Estimates for ideal, clean interfaces

compound & theory & remark & result \\
\hline
BaMoO$_{4}$(001)/trigonal Pr$_{2}$O$_{3}$(0001) stack & ML-predicted r²SCAN+rVV10 & - & work of separation per unit area 0.9 J/m^2 \\
P42/mnm MgTa2O6(100) on R-3c IrF3(10-11) & ML-predicted r²SCAN+rVV10 & - & work of separation per unit area 1.3 J/m^2 \\
Mo$_{2}$B(001)/TlBr(110) stack & ML-predicted r²SCAN+rVV10 & this method failed a lab check: work of separation & work of separation per unit area 1.3 J/m^2 \\
Cu$_{3}$Sn(001)/Sr$_{3}$Ti$_{2}$O$_{7}$(001) stack & ML-predicted r²SCAN+rVV10 & this method failed a lab check: work of separation & work of separation per unit area 0.7 J/m^2 \\
I41md TaP(103) on I41/a BaMoO4(112) & ML-predicted r²SCAN+rVV10 & this method failed a lab check: work of separation & work of separation per unit area 0.7 J/m^2 \\
Ba(110) on HfSi(111) (FeB structure) & ML-predicted r²SCAN+rVV10 & this method has passed no lab check, and failed one on pairs that react & interface separation energy 1.6 J/m^2 \\
CdSiAs$_{2}$(110)/AlO$_{2}$H(100) stack & ML-predicted r²SCAN+rVV10 & - & work of separation per unit area 0.5 J/m^2 \\
PbS(111)/LaOF(101) stack & ML-predicted r²SCAN+rVV10 & - & work of separation per unit area 0.4 J/m^2 \\
FeP$_{2}$(001)/Fe$_{2}$O$_{3}$(01$\bar{1}$2) stack & ML-predicted r²SCAN+rVV10 & - & work of separation per unit area 1.9 J/m^2 \\
Fm-3m Cu(111) on Pm-3m Ti3AlN(100) & ML-predicted r²SCAN+rVV10 & - & work of separation per unit area 3.1 J/m^2 \\
Fddd TiSi2(010) on P63/mmc AuSn(0001) & ML-predicted r²SCAN+rVV10 & - & work of separation per unit area 2.5 J/m^2 \\
Zr$_{3}$AlN(010)/TbHg(110) stack & ML-predicted r²SCAN+rVV10 & - & work of separation per unit area 3 J/m^2 \\
Pt$_{3}$Te$_{4}$(0001)/V$_{3}$Ge(111) stack & ML-predicted r²SCAN+rVV10 & - & work of separation per unit area 2.6 J/m^2 \\
Y$_{2}$BiO$_{2}$(101)/MgAu(100) stack & ML-predicted r²SCAN+rVV10 & - & work of separation per unit area 1.3 J/m^2 \\
Im-3m Li(100) on Cmc21 Gd3GaO6(110) & ML-predicted r²SCAN+rVV10 & this method failed a lab check: work of separation & work of separation per unit area 1.2 J/m^2 \\
Mo(111)/PbTi$_{3}$O$_{7}$(001) stack & ML-predicted r²SCAN+rVV10 & this method failed a lab check: work of separation & work of separation per unit area 2.3 J/m^2 \\